# Learned estimates of DFT results for materials that may not exist (not simulated directly)

formula	theory	remark	result
interface of KNbO3 with SrTi0.75Ge0.25O3, strained to LaGaO3 (001)	an ML model of a dielectric-dependent hybrid+SOC	this method failed a lab check	valence band offset ΔEv (positive if lower in SrTi0.75Ge0.25O3) -0.18 eV
β-Al1.5In0.5O3/β-Ga2O3 on β-Ga2O3(010)	an ML model of a dielectric-dependent hybrid+SOC	this method failed a lab check	valence band offset ΔEv (positive if lower in β-Ga2O3) -0.23 eV
interface of β-(In0.25Ga0.75)2O3 with β-Al0.5In0.5GaO3, strained to β-Ga2O3 (010)	an ML model of a dielectric-dependent hybrid+SOC	this method failed a lab check	valence band offset ΔEv (positive if lower in β-Al0.5In0.5GaO3) -0.17 eV
interface of Ba0.5Pb0.5Hf0.25Sn0.75O3 with Sr0.5Pb0.5ZrO3, strained to Sr0.5Pb0.5Sn0.75Ti0.25O3 (001)	an ML model of a dielectric-dependent hybrid+SOC	this method failed a lab check	valence band offset ΔEv (positive if lower in Sr0.5Pb0.5ZrO3) -0.81 eV
CaZrO3/Ca0.5Pb0.5Sn0.5Ti0.5O3 on LaAl0.75Sc0.25O3(001)	an ML model of a dielectric-dependent hybrid+SOC	this method failed a lab check	valence band offset ΔEv (positive if lower in Ca0.5Pb0.5Sn0.5Ti0.5O3) -1.57 eV
interface of PbHfO3 with PbTi0.5Ge0.5O3, strained to GdScO3 (001)	an ML model of a dielectric-dependent hybrid+SOC	this method failed a lab check	valence band offset ΔEv (positive if lower in PbTi0.5Ge0.5O3) -0.05 eV
interface of β-AlIn0.5Ga0.5O3 with β-(Al0.375Ga0.625)2O3, strained to β-Al0.25In0.25Ga1.5O3 (010)	an ML model of a dielectric-dependent hybrid+SOC	this method failed a lab check	valence band offset ΔEv (positive if lower in β-Al0.75Ga1.25O3) -0.10 eV
interface of NaSbO3 with BaSnO3, strained to CaTiO3 (001)	an ML model of a dielectric-dependent hybrid+SOC	this method failed a lab check	valence band offset ΔEv (positive if lower in BaSnO3) -0.47 eV
interface of β-Al0.5In0.25Ga1.25O3 with β-AlIn0.25Ga0.75O3, strained to β-AlGaO3 (010)	an ML model of a dielectric-dependent hybrid+SOC	this method failed a lab check	valence band offset ΔEv (positive if lower in β-AlIn0.25Ga0.75O3) 0.21 eV
KNbO3/BiAlO3 on LaGaO3(001)	an ML model of a dielectric-dependent hybrid+SOC	this method failed a lab check	valence band offset ΔEv (positive if lower in BiAlO3) -0.56 eV
BaZrO3/K0.5Na0.5NbO3 on CaSnO3(001)	an ML model of a dielectric-dependent hybrid+SOC	this method failed a lab check	valence band offset ΔEv (positive if lower in K0.5Na0.5NbO3) -0.28 eV
interface of PbZr0.75Sn0.25O3 with KTa0.5Sb0.5O3, strained to KTaO3 (001)	an ML model of a dielectric-dependent hybrid+SOC	this method failed a lab check	valence band offset ΔEv (positive if lower in KTa0.5Sb0.5O3) 1.21 eV
interface of PbZr0.5Hf0.5O3 with KNbO3, strained to NdGaO3 (001)	an ML model of a dielectric-dependent hybrid+SOC	this method failed a lab check	valence band offset ΔEv (positive if lower in KNbO3) 1.05 eV
BaZrO3/SrSnO3 on PbZr0.25Sn0.75O3(001)	an ML model of a dielectric-dependent hybrid+SOC	this method failed a lab check	valence band offset ΔEv (positive if lower in SrSnO3) 0.21 eV
β-AlGaO3/β-In2O3 on β-Al0.25In0.25Ga1.5O3(010)	an ML model of a dielectric-dependent hybrid+SOC	this method failed a lab check	valence band offset ΔEv (positive if lower in β-In2O3) -0.21 eV
interface of K0.5Ag0.5Nb0.75Sb0.25O3 with SrZrO3, strained to K0.5Ag0.5Nb0.75Sb0.25O3 (001)	an ML model of a dielectric-dependent hybrid+SOC	this method failed a lab check	valence band offset ΔEv (positive if lower in SrZrO3) 0.52 eV
BiAl0.75Sc0.25O3/NaTa0.5Sb0.5O3 on LSAT(001)	an ML model of a dielectric-dependent hybrid+SOC	this method failed a lab check	valence band offset ΔEv (positive if lower in NaTa0.5Sb0.5O3) 1.43 eV
interface of β-(In0.125Ga0.875)2O3 with β-(Al0.625Ga0.375)2O3, strained to β-Ga2O3 (001)	an ML model of a dielectric-dependent hybrid+SOC	this method failed a lab check	valence band offset ΔEv (positive if lower in β-Al1.25Ga0.75O3) 0.19 eV
interface of Ba0.5Ca0.5ZrO3 with BaZrO3, strained to La0.5Bi0.5In0.5Y0.5O3 (001)	an ML model of a dielectric-dependent hybrid+SOC	this method failed a lab check	valence band offset ΔEv (positive if lower in BaZrO3) -0.11 eV
interface of β-(In0.25Ga0.75)2O3 with β-(Al0.375Ga0.625)2O3, strained to β-Ga2O3 (010)	an ML model of a dielectric-dependent hybrid+SOC	this method failed a lab check	valence band offset ΔEv (positive if lower in β-Al0.75Ga1.25O3) 0.01 eV
PbSnO3/KNbO3 on BaZr0.75Hf0.25O3(001)	an ML model of a dielectric-dependent hybrid+SOC	this method failed a lab check	valence band offset ΔEv (positive if lower in KNbO3) 0.13 eV
Ba0.5Pb0.5Hf0.25Ti0.75O3/Sr0.5Pb0.5SnO3 on CaZrO3(001)	an ML model of a dielectric-dependent hybrid+SOC	this method failed a lab check	valence band offset ΔEv (positive if lower in Sr0.5Pb0.5SnO3) 0.18 eV
interface of Sr0.5Ca0.5SnO3 with KTaO3, strained to PrScO3 (001)	an ML model of a dielectric-dependent hybrid+SOC	this method failed a lab check	valence band offset ΔEv (positive if lower in KTaO3) -0.55 eV
interface of β-AlIn0.5Ga0.5O3 with β-Al1.25In0.25Ga0.5O3, strained to β-Al0.25Ga1.75O3 (001)	an ML model of a dielectric-dependent hybrid+SOC	this method failed a lab check	valence band offset ΔEv (positive if lower in β-Al1.25In0.25Ga0.5O3) 0.29 eV